tetragonal AgAlSe2 [#122], Ag_Al + Al_Ag antisite pair, charge: 0 | ML-r²SCAN | close anti-site pair energy 1.79 eV
tetragonal Cd3ZnTe4 [#121], Sn atom occupying a Te lattice site | an ML model of the study of a defect (r²SCAN+rVV10, against HSE06's band edges) (remark: further charges may be stable) | E_form (mid-gap Fermi level, growth conditions favoring the defect) 1.94 eV
orthorhombic Y3BO6 [#36] | ML-r²SCAN | mean linear CTE at room temperature 8.4 ppm/°C
monoclinic Ga4BeS7 [#7] | ML-r²SCAN (remark: without LO-TO splitting) | top zone-centre optical mode 544 cm⁻¹
Hf5Pb2B8 [Pmn21] | ML-r²SCAN | predicted band gap Eg 0.00 eV
V3Tc electrode on a-SiO2 | ML-r²SCAN (remark: a learned potential made the glass; this method failed a lab check) | effective work function 3.99 eV
monoclinic Mg7Zn2Al2 [#12] | ML-r²SCAN | predicted band gap Eg 0.00 eV
monoclinic Ca4GdO(PO4)3 [#11], Gd_Ca + Ca_Gd antisite pair, charge: 0 | ML-r²SCAN | close anti-site pair energy 0.16 eV
rhombohedral CsTi4S8 [#166] | ML-r²SCAN | intraband plasma frequency 1.84 eV
ZrRuSi/SiGe(001) interface | ML-r²SCAN | γ_int 1.03 J/m2
Ca2TaTi2Cr [P-62m] | ML-r²SCAN | predicted band gap Eg 0.00 eV
orthorhombic ZnAsP [#24] | ML-r²SCAN | hole effective mass 0.46 mₑ
amorphous Si27S73 | an ML model of a learned potential | ρ 1.79 g cm⁻³
orthorhombic Rb2AgAs [#63], neutral Ag vacancy defect, Ag-rich | ML-r²SCAN | defect formation energy 1.29 eV
tetragonal Li16CaGa8Al7Te32 [#82] | ML-r²SCAN+rVV10 | E_f -0.77 eV per atom
VPd2/4H-SiC(000-1) interface | ML-r²SCAN | γ_int 1.07 J/m2